Machine-learning estimates for possibly hypothetical materials (not calculations):

crystal	symmetry	theory	heat of formation [eV atom⁻¹]
InMnMgS4	Imma	ML-r²SCAN	-1.04